Rough figures, taken from calculations and perturbed at random.

Result for Au_i diffusion in orthorhombic YF3 (Pnma, singly negative), approximate r2SCAN meta-GGA level, migration barrier (in all three dimensions): about 1.2 eV.
According to approximate HSE06 + SOC, the segregation energy from the bulk for As for Si in plane 5 (site 1, with 4 Si as neighbours) at a contact of amorphous Ti0.50Si0.50 on Si, sample 14 equals -0.63 eV.
Modelling the monoclinic NiWO4(120)/orthorhombic FeP2(010) interface with approximate r2SCAN+rVV10 with HSE06 band edges, one finds that the conduction offset (film less substrate) is about 0.77 eV.
For reference, the approximate r2SCAN (VASP, relaxed, force limit: 0.01) shift of the electron barrier for silicon contacted by amorphous Ti0.33Si0.67 (sample 1) with P in place of Si at site 1 of plane 4 (4 neighboring Si atoms) is about -0.75 eV.
Within approximate r2SCAN+rVV10 with HSE06 band edges, the valence offset (film less substrate) for the orthorhombic Ca2SnO4(111)/tetragonal CuInS2(101) interface comes to about -2.3 eV.
For the complex formed by an Y substitutional on Al and a Zr substitutional on Al in alpha-Al2O3 (R-3c), the lowest energy found relative to the nearest pair (charge +1, 3.85 Å apart) at the approximate r2SCAN meta-GGA level of theory is about 0.5 eV.
In approximate r2SCAN+rVV10, the work of separation associated with Ga-ended Ti2GaC(0001) with an Ir(111) overlayer (remark: this method failed its lab check) is 4.34 J/m².
System: the complex formed by a Si substitutional on Zr and an Y substitutional on Zr in monoclinic ZrO2; functional: approximate HSE06 hybrid DFT; binding energy (positive if they attract) (between neutral defects): 1.06 eV.
According to approximate r2SCAN meta-GGA, the binding energy (positive if they attract) (C_S(-1) + v_W(-1) → C_S–v_W(-2)) for the complex formed by a C substitutional on S and a vacant W site in 2H-WS2 (P63/mmc) equals about 0.26 eV.
The value we adopt for the approximate r2SCAN+rVV10 with HSE06 band edges conduction offset (film less substrate) of the hexagonal MoSe2(0001)/monoclinic As2Se3(010) interface is about -0.1 eV.
What does approximate r2SCAN+rVV10 with HSE06 band edges give for the conduction offset (film less substrate) of the palmierite-type Ba3V2O8(0001)/orthorhombic LaYO3(110) interface? about -2.41 eV.
